Formula; Space group; Case; Functional; Result
Ca12 Cu6 In1; Im3̄; -; ML-r²SCAN; reflectance (650 nm) 62 %
Ba4 Ge3 O10; I4/mmm; -; ML-HSE; electronic polarisability 27 Å³ per formula unit
Zr5Cr2Si; I4/mcm; -; ML-r²SCAN; mean sound speed 2.9 km/s
B1 O6 Y3; Cmc2₁; -; ML-HSE; predicted least direct gap with spin-orbit coupling 6.1 eV
C₄H₁₀Br₂N₆O₄Mg; Imm2; -; ML-r2SCAN+SOC; valence spin splitting 0.2 meV
Ca1 F1 La1 S2; P4mm; -; ML-r2SCAN shifted to the HSE06 gap; onset of direct absorption at 1 per μm 3.0 eV
Al1 Au1 Fe1 Sc1; P6₃mc; -; ML-r²SCAN; unscreened plasma energy of free electrons 2.9 eV
Ca1 O5 Ru1 Si1; C2/c; 300 K; ML-r²SCAN; frequency below which heat is carried (50%) 91 cm-1